Neural-network predictions (not simulated directly):

orthorhombic Zn<sub>2</sub>(SeO<sub>3</sub>)F<sub>2</sub> [Pnma] by ML-r2SCAN meta-GGA => zero-point energy 58.3 meV/atom
tetragonal ordered La<sub>2</sub>Mg<sub>4</sub>Si<sub>0.4</sub>Ge<sub>0.6</sub>Rh [P-4] by ML-r2SCAN meta-GGA => width of the hyperbolic region 0.000 eV
monoclinic Ba<sub>2</sub>ScUS<sub>6</sub> [P2<sub>1</sub>/c] by ML-r2SCAN meta-GGA => predicted energy gap including spin-orbit interaction 1.13 eV
Ag2Cu2HfO4 [Cmm2] by ML-r²SCAN + spin-orbit coupling => spin splitting ΔE<sub>VB</sub> 4.44 meV
tetragonal CaY<sub>2</sub>SiAs [I4mm] by ML-r2SCAN meta-GGA => interband imaginary permittivity ε″ at 1.25 eV 10.0
orthorhombic Pt<sub>5</sub>Cu<sub>4</sub> [Immm] by ML-r2SCAN meta-GGA => Young's modulus (Y) 191 GPa
Y12ThSi4S28 [P1] by ML-r2SCAN meta-GGA => E(VB) − E(VB−1) 0.008 eV
orthorhombic ScAlSiO<sub>5</sub> [Pnma], for T = 300 K by ML-r²SCAN+U => isochoric heat capacity per unit volume 2.49 MJ/(m³ K)